Output of a DFT surrogate for real and hypothetical materials (not first-principles results).

crystal  space group  system  theory  remark  result
Rb2Cd3Cl8  C2/m  -  ML-r2SCAN  -  compression modulus 21.3 GPa
Ba0.5Pb0.5Zr0.5Sn0.5O3/BaZr0.75Sn0.25O3 heterostructure, coherently strained to (001)-oriented KTaO3  -  -  an ML model of a dielectric-dependent hybrid+SOC  this method failed a lab check  CBO (BaZr0.75Sn0.25O3 relative to Ba0.5Pb0.5Zr0.5Sn0.5O3) 0.86 eV
AgZn2ScO4  P-3m1  -  ML-HSE06  -  ε_inf 4.32
KZrSe2F  P42/mnm  -  ML-r2SCAN+U  without LO-TO splitting  highest Γ-point phonon frequency 458 cm-1
Co2GaF7  P2_12_12  -  ML-HSE06  -  estimated E_gap 4.88 eV
SrTi4O8  P-1  (101) facet  an ML model of the study of adsorption in HSE06+D4 (starting from r2SCAN's structures)  -  adsorption energy E_ads of OH calculated using HSE06 with the D4 dispersion correction -1.12 eV
BaCr2O6  P-31m  (0001) surface, from the bulk band edges  ML-HSE06  -  E_vac − E_VBM 4.08 eV
TiV2Cu8O12  P2/c  -  ML-r2SCAN  -  compression modulus 122 GPa
Cd2Hg2Te3Se  P-1  (100) surface, from the bulk band edges  ML-r2SCAN+rVV10  -  E_vac − E_VBM 5.32 eV
KIr2Mo2  I4/mmm  -  ML-r2SCAN+rVV10  -  shear modulus μ 40.2 GPa
Pbcn V2C(010) on Pa-3 CuS2(100)  -  -  ML-r2SCAN+rVV10  this method failed a lab check  work per unit area to separate the interface into two free surfaces 4.02 J/m2
hexagonal Re(0001) grown on hexagonal LaSeF(0001)  -  -  ML-r2SCAN+rVV10  this method failed a lab check  work per unit area to separate the interface into two free surfaces 1.18 J/m2
SrCdS2  Pnma  -  ML-r2SCANh  -  εs 15.9
Ti2ZnAg9Au6  Cmmm  -  ML-r2SCAN  -  formation energy per atom -0.11 eV per atom
LaIrSi  P2_1/c  -  ML-r2SCAN  -  room-temperature resistivity 108 micro-ohm cm
melt-quenched amorphous Ca15.2Ti13.7Nb8.1O63  -  -  ML-r2SCAN+rVV10  a learned potential made the glass  density ρ 3.82 g/cm3
Ba on top of AlGaAs2(001)  -  -  ML-r2SCAN with HSE06 band edges  this method failed a lab check  n-SBH 0.80 eV
Ba2SrCd3Sb3Br3  P-1  -  ML-r2SCAN+rVV10  -  conduction-band effective mass 0.270 m₀
a-SiO2/a-HfO2 interface with Pr–Ga oxide interlayer (cation ratio 75:25)  -  -  ML-r2SCAN  a learned potential made the glass; this method failed a lab check; the HfO2 is largely crystalline  threshold voltage shift -0.487 V
amorphous AlNbTe4/4H-SiC gate stack  -  -  ML-r2SCAN with hybrid band edges  a learned potential made the glass; this method failed a lab check  conduction-edge offset (AlNbTe4 minus 4H-SiC) 0.43 eV
Ca2MgSO6  P21/c  -  ML-r2SCAN  -  ε_inf 3.27
YGaO3/BaZrO3 on PbZrO3(001)  -  -  an ML model of a dielectric-dependent hybrid+SOC  this method failed a lab check  VBO (YGaO3 relative to BaZrO3) 0.33 eV
MoCo2B4  Immm  -  ML-r2SCAN  -  room-temperature resistivity 10.6 micro-ohm cm
melt-quenched amorphous niobium-gallium-tellurium-selenium (24 at.% Nb, 15 at.% Ga, 23 at.% Te and 38 at.% Se)  -  -  ML-r2SCAN  a learned potential made the glass  static relative permittivity 17.4